Estimated by a model fitted to DFT

ML-predicted HSE06 hybrid DFT predicts that the Sn_Si–V_C pair in 4H-silicon carbide has a binding energy Eb for neutral defects (positive = bound) of 1.66 eV.